Formula & Symmetry & Case & Functional & Remark & Result \\
\hline
BaTiO3/BaSn0.5Ti0.5O3 on SrTiO3(001) & - & - & an ML model of a dielectric-dependent hybrid+SOC & this method failed a lab check & electron barrier from the first layer into the second 1.31 eV \\
Cd0.125Mg0.875Se/AlP on GaP(110) & - & - & ML-HSE06+SOC & this method failed a lab check & electron barrier from the first layer into the second 0.03 eV \\
Al(110)/ML phosphorene contact & - & - & ML-r2SCAN+rVV10 with HSE06 band edges & this method failed a lab check & electron barrier 0.38 eV \\
IrY on amorphous ZrO2 & - & - & ML-r²SCAN & a learned potential made the glass; this method failed a lab check & effective work function 3.62 eV \\
Ba$_{3}$CuZn$_{3}$ & Imm2 & - & ML-PBEsol+SOC & - & resistivity at 300 K 93 μΩ cm \\
GaN/a-B$_{0.7}$Si$_{0.3}$O$_{1.65}$ interface & - & - & ML-r2SCAN with hybrid band edges & a learned potential made the glass; this method failed a lab check & electron barrier 4.58 eV \\
orthorhombic barium germanate & - & Sb$_{Ge}$ center & ML-DD-RSH-CAM & further charges may be stable & transition level above valence band (0/-1) 5.57 eV \\
Al$_{8}$Ga$_{3}$Sr & P3m1 & - & ML-r²SCAN & - & plasma frequency 6.24 eV \\
amorphous Si86Al14 oxynitride with 46% N & - & - & ML-r2SCAN+rVV10 & a learned potential made the glass & Young's modulus 160 GPa \\
CaCd$_{2}$K$_{2}$O$_{4}$ & C2/m & V$_{Ca}^{0}$ center, at the Ca-rich extreme & ML-r²SCAN & - & defect formation energy 8.96 eV \\
TiH$_{2}$/Si(110) stack & - & - & ML-r2SCAN with HSE06 band edges & this method failed a lab check & electron barrier 0.32 eV \\
Al$_{21}$Ba$_{6}$Nb$_{4}$PdSn$_{3}$ & P1 & - & ML-r²SCAN & - & plasma frequency 1.92 eV \\
Ti$_{2}$GaN(10$\bar{1}$0) [P6$_{3}$/mmc]/BaSiF$_{6}$(11$\bar{2}$0) [R$\bar{3}$m] interface & - & - & ML-r2SCAN+rVV10 with HSE06 band edges & this method failed a lab check & electron barrier 3.08 eV \\
BFe$_{3}$Nb$_{3}$ & Fd$\bar{3}$m & - & ML-r²SCAN & - & estimated band gap 0.00 eV \\
Ba3Ra2Sr3Ce8As16 & P21 & - & ML-r2SCAN+rVV10 & - & estimated band gap 0.57 eV \\
Ca$_{2}$OSe(001) slab & Pmmn & - & ML-r²SCAN & - & ionization potential 4.57 eV \\